Learned estimates of DFT results for possibly hypothetical materials:

According to ML-r²SCAN+rVV10 with HSE06 band edges, single-layer GeS on a Ta(110) electrode (remark: this method failed a lab check) has a Schottky barrier Φ_n of 1.22 eV.